# Values estimated by a neural network for known or invented materials (not first-principles results)

- ScWO4Cl [P4/nmm]: ML-r²SCAN, without spin-orbit coupling, over all directions electron band mass 1.38 m_e
- MgPtSc2O6 [R-3]: ML-DFT-r2SCAN electron band mass 3.1 m_e
- Li$_2$Np$_2$(PO$_4$)F$_7$ [P2$_1$/c, No. 14]: ML-DFT-r2SCAN electron band mass 34 m_e
- Ba(SeH)I [C2/m, No. 12]: ML-r²SCAN+rVV10 electron band mass 0.65 m_e
- Zn$_2$AlSiPSe$_4$ [C222$_1$, No. 20]: ML-DFT-r2SCAN electron band mass 0.40 m_e
- Ca2Fe2NiF11 [P321]: ML-r²SCAN+U electron band mass 33 m_e
- CuMnV$_4$O$_{12}$ [R-3c, No. 167]: ML-r²SCAN+U electron band mass 8.5 m_e
- Rb14PuTh3Zn7Sn7O36 [Pca21]: ML-DFT-r2SCAN electron band mass 3.7 m_e
- La$_2$HfN$_2$S$_2$ [I4/mmm, No. 139]: ML-DFT-r2SCAN electron band mass 0.41 m_e
- CsNaF$_3$ [I4/mcm, No. 140]: ML-DFT-r2SCAN electron band mass 8.8 m_e
- K$_4$CaGeSe$_4$O$_{13}$ [Cm, No. 8]: ML-r²SCAN+rVV10 electron band mass 1.59 m_e
- KMgInCl$_6$ [P-31c, No. 163]: ML-r²SCAN+rVV10 electron band mass 1.09 m_e
- TlCoCl$_3$ [P6$_3$/mmc, No. 194]: ML-r²SCAN+rVV10 electron band mass 20.7 m_e
- CaLa$_2$TaO$_6$ [Cm, No. 8]: ML-DFT-r2SCAN electron band mass 3.3 m_e
- C$_{11}$H$_{13}$ClP$_2$Se [P-1, No. 2]: ML-r²SCAN+rVV10 electron band mass 3.7 m_e
- MgGaBTe$_4$ [I-4, No. 82]: ML-r²SCAN+rVV10 electron band mass 0.51 m_e